Estimates, from a fitted model

# ML-estimated highest phonon frequency ω_max [cm⁻¹]; ML-estimated energy of formation [eV per atom]
AgP2Se6Ta = 480, -0.39
Mg2CoWO6 = 830, -2.4
As2Hg2Mg = 220, -0.19
VRb(PSe3)2 = 500, -0.63
Gd7O4PSe8 = 560, -2.5
Al3As2 = 400, -0.38
H2NaO4V = 2400, -1.8
CaFe6Se19Te3 = 280, -0.37
Fe2S4Zn = 370, -0.69
C2Ni2 = 870, 0.16
BaCuO2 = 540, -1.9
Mg2N8Si5 = 1000, -1.3
CuO4Rb6 = 500, -1.2
N6Ni = 2300, 0.61
AsCoMoO7 = 1000, -1.6
CdSe0.61Te0.39 = 180, -0.64
Sm2Ti3O9 = 820, -3.6
cesium hydrosulfide = 2200, -0.9
Rb2Sn0.992Re0.008Cl6 = 310, -1.7
CaF5Gd = 480, -4.3
AlF6Sc = 660, -4.1
GeK2O6W = 940, -2.2
AuBa2Ge3 = 220, -0.68
Ag3Cl6Fe [C2/m] = 300, -0.8
Cl8Li6Mn = 290, -2.0
La2NbO6Rb = 770, -3.2
Hf0.95Zr0.05C0.98 = 540, -1.1
B5CuO10Yb = 1300, -2.7
LaB12 = 1100, -0.33
O3TaZn = 830, -2.5
C2GaI12Rb = 660, -0.16
KBN = 1900, -0.8